Machine-learning estimates, not calculations

zinc-blende ZnS, Mo_Zn-V_Zn complex
functional: ML-predicted HSE06
complex binding energy for total charge +2: 0.32 eV

wurtzite GaN, substitutional F on the N sublattice next to S at a N site
functional: ML-estimated HSE06
binding energy for E_F pinned at the conduction band's bottom: 0.69 eV

monoclinic HfO2, nickel interstitial beside a nitrogen atom occupying an oxygen site
functional: estimated HSE06
binding energy in the neutral charge state: 2.44 eV

4H-SiC, nearest-neighbor pair of Zn substituting for C and substitutional Au on the C sublattice
functional: ML-estimated HSE06
fixed-charge binding energy (q = +2): 0.92 eV